All values below are estimates from a machine-learned model of what the named method would give, not calculations or measurements. Some random noise has been added.

For a system consisting of B-site Pd complexed with B-site Cu in zinc-blende boron nitride, the estimated DFT-HSE06 binding energy (positive if they attract) (between neutral defects) is 0.93 eV.
With exchange and correlation described by estimated DFT-HSE06, the pairing energy (neutral pair from neutral constituents, positive means attraction) for the complex formed by Cr in an interstitial position and vanadium in an interstitial position in zinc-blende BN is about 4.4 eV.
We consider an added platinum atom on top of the layer and barium occupying one Mo site in adjacent positions in the single-layer MoS2 lattice, for which the estimated DFT-HSE06 pair binding energy (neutral charge states, negative if unbound) is about 2.8 eV.
If you need the binding energy (isolated defects minus complex) for neutral pair from neutral constituents for interstitial Ta next to interstitial W in tetragonal SrTiO3 (I4/mcm), estimated DFT-HSE06 gives 2.2 eV.
With the estimated DFT-HSE06 functional, the complex binding energy (> 0 is attractive) for neutral defects for the (V_O–P_In) defect complex in bixbyite indium(III) oxide works out to 0.14 eV.
In this work, the complex binding energy for neutral defects (> 0 is attractive) for an oxygen–antimony defect pair (O(Te)–Sb(Te)) in cubic zinc telluride at the estimated DFT-HSE06 level is about 0.33 eV.
In estimated DFT-HSE06, the pair binding energy (neutral pair from neutral constituents, energy cost of separating the pair) associated with a bismuth–vacancy defect pair (Bi_Ga–Va_Ga) in GaSb is 1.15 eV.
